film of a-Zr0.6Ge0.4O1.7 on InP / ML-r2SCAN with hybrid band edges (remark: a learned potential made the glass; this method failed a lab check) / conduction band offset (Zr0.6Ge0.4O1.7 relative to InP): 2.1 eV
NiTiTe4 (P4/nbm) / ML-r2SCAN+rVV10 / predicted band gap E_g: 0.0 eV
Pt(111) on a BaAgP(11-20) substrate, fit 3 / ML-r2SCAN+rVV10 with HSE06 band edges (remark: this method failed a lab check) / Schottky barrier height for electrons: 0.4 eV
IrTaO5 (Cc) / ML-r2SCAN / bulk modulus: 157 GPa
Cr2B9P13 (P3m1), (11-20) slab / ML-r2SCAN / VBM depth below vacuum: 5.3 eV
InSnPRh9 (Pmmn) / ML-r2SCAN / shear modulus G: 88 GPa
BaSnO3/BiScO3 heterostructure (substrate: KTaO3(001)) / an ML model of a dielectric-dependent hybrid + SOC (remark: this method failed a lab check) / valence band offset (BaSnO3 relative to BiScO3): -1.5 eV
Y3PS6 (Cmc21) / ML-r2SCAN / predicted band gap E_g: 1.9 eV